Estimated by a model fitted to DFT

{"formula": "cubic YPtSb(110) deposited on cubic IrSb₃(110)", "xc": "surrogate r2SCAN+rVV10", "W_sep [J/m2]": 1.88}
{"formula": "rhombohedral Ni₃Se₂(011̄2) deposited on cubic CsHgF₃(100)", "xc": "surrogate r2SCAN+rVV10", "remark": "this method failed a lab check: work of separation", "W_sep [J/m2]": 0.63}
{"formula": "trigonal TiTe₂(0001) deposited on cubic ThO₂(111)", "xc": "surrogate r2SCAN+rVV10", "remark": "this method failed a lab check: work of separation", "W_sep [J/m2]": 0.62}
{"formula": "hexagonal SrPd₅(112̄1) deposited on rhombohedral AlF₃(011̄2)", "xc": "surrogate r2SCAN+rVV10", "remark": "this method failed a lab check: work of separation", "W_sep [J/m2]": 0.63}
{"formula": "orthorhombic CaTi₂O₄(010) deposited on hexagonal AlN(101̄0)", "xc": "surrogate r2SCAN+rVV10", "remark": "this method failed a lab check: work of separation", "W_sep [J/m2]": 2.42}
{"formula": "monoclinic MoO₂(101̄) deposited on cubic Ca(110)", "xc": "surrogate r2SCAN+rVV10", "W_sep [J/m2]": 2.45}
{"formula": "orthorhombic Pd₂B(010) deposited on hexagonal YCo₅(112̄1)", "xc": "surrogate r2SCAN+rVV10", "W_sep [J/m2]": 3.74}
{"formula": "cubic HoTe(100) deposited on cubic RbF(100)", "xc": "surrogate r2SCAN+rVV10", "remark": "this method failed a lab check: work of separation", "W_sep [J/m2]": 0.42}